These calculated values have been blurred a little, so none is exact.

For a system consisting of Pd migration by the vacancy mechanism in Nb (Im-3m, bcc, on Nb's site, paired with a vacancy of Nb), the approximate DFT-r2SCAN migration barrier (in all three dimensions) is 1.2 eV.
Checked the approximate DFT-r2SCAN migration barrier (along [0 0 1]) for cobalt hopping between interstitial positions in zircon-type HfSiO4 (charge state +1, unpaired electrons: 2) (remark: By the program's test, r2SCAN's top is a crossing of two electronic states, and not a smooth saddle) and got 0.97 eV.
The predicted migration barrier (along [0 0 1]) for platinum hopping between interstitial positions in zircon-type ZrSiO4 (charge state +2), using approximate DFT-HSE06, is about 1.21 eV.
The entry for platinum hopping between interstitial positions in rhombohedral LaAlO3 (charge state +2) records the approximate DFT-r2SCAN migration barrier (in all three dimensions) as 4.16 eV.
We report the approximate DFT-r2SCAN migration barrier (in all three dimensions) for gallium hopping between interstitial positions in corundum Al2O3 (charge state +1) as about 1.61 eV.
Checked the approximate DFT-r2SCAN migration barrier (within the (0 0 1) plane) for Ge migration by the interstitial mechanism in La2O3 (P-3m1, hexagonal, charge 0) (remark: The lowest form's or the saddle's largest moves, in the smaller cell and then in HSE06, add up to over 0.8 Å, so HSE06's value is less sure) and got about 1.2 eV.
In the case of magnesium hopping between interstitial positions in 4H-SiC (charge state +2), the migration barrier (within the (0 0 1) plane) from approximate DFT-r2SCAN is 2.22 eV.
For chlorine hopping between interstitial positions in fluorite-type CaF2 (charge state +1), the migration barrier (in all three dimensions) at the approximate DFT-HSE06 level of theory is about 1.15 eV.
